# A fitted model's guesses for materials that may not exist (not first-principles results)

We ran ML-r²SCAN on ZrSc4TiC4 (P-3m1) and found that its heat of formation is -0.72 eV/atom.
When melt-quenched amorphous Si0.75H0.18N0.07 (2.311 g/cc) is calculated with ML-r²SCAN+rVV10 (remark: a learned potential made the glass), the formation energy is 0.12 eV/atom.
We ran ML-r²SCAN+rVV10 on Bi1 Ga2 Sb1 Sr2 (I-4m2) and found that its G-modulus is 21.3 GPa.
When Si on P's site in K4MgP14 (P-1) is calculated with ML-r²SCAN with HSE06 band edges (remark: further charges may be stable), the (0/-1) CTL above the VBM is 0.80 eV.
We ran an ML model of a learned potential on melt-quenched amorphous Si0.73Al0.18Y0.09OxNy (N/(N+O) = 0.18) and found that its dens. is 2.76 g/cm3.
When melt-quenched amorphous Y0.96Al0.04OxNy (N/(N+O) = 0.05) is calculated with ML-r²SCAN+rVV10 (remark: a learned potential made the glass), the dens. is 5.02 g/cm3.
We ran ML-r²SCAN on Tl16Te3S21 (P61) and found that its isotope-pure κph at T = 300 K, averaged over directions (BTE, r2SCAN) is 0.285 W m⁻¹ K⁻¹.
When C8H5ClN2O6 (P-1) is calculated with ML-r²SCAN+U (remark: without LO-TO splitting), the highest optical phonon frequency at Γ is 3203 cm^-1.
We ran ML-r²SCAN on Be3 Lu4 O9 (P21/c) and found that its predicted Eg is 4.84 eV.
When melt-quenched amorphous BaO-Y2O3-ZrO2-TiO2 (10.6 mol% ZrO2, 9.6 mol% TiO2 and 6.4 mol% Y2O3, balance BaO) is calculated with ML-r²SCAN with HSE06's shift (remark: a learned potential made the glass; this method failed a lab check), the predicted Tauc gap energy ET is 4.26 eV.
When P4/nmm Bi2OS2 (001) with a C2/c Ta2O5 (110) overlayer is calculated with ML-r²SCAN+rVV10 with HSE06 band edges, the valence band offset (Ta2O5 relative to Bi2OS2) is -1.65 eV.
When I41md NbAs (001) deposited on R3m InGaZnO4 (11-20) is calculated with ML-r²SCAN+rVV10 with HSE06 band edges (remark: this method failed a lab check), the n-type Schottky barrier height is -0.09 eV.
When the (12-2) surface plane of Ba24 I29 Li1 Sb6 (P1) is calculated with ML-r²SCAN, the γ_surf is 0.22 J/m².
We ran ML-r²SCAN+rVV10 with HSE06 band edges on a gallium-site vacancy (V_Ga) in ordered CuGa0.5Al0.5Te2 (I-4) (in the growth environment that most promotes this defect) (remark: further charges may be stable) and found that its formation energy for EF in the middle of the band gap is 0.93 eV.
We ran ML-r²SCAN with HSE06's shift on melt-quenched amorphous HfO2-La2O3-Al2O3 (15.8 mol% La2O3 and 10.8 mol% Al2O3, balance HfO2) (remark: a learned potential made the glass; this method failed a lab check) and found that its predicted Tauc gap energy ET is 5.59 eV.
When As1 Au2 (Pnma) is calculated with ML-r²SCAN, the bulk modulus is 98 GPa.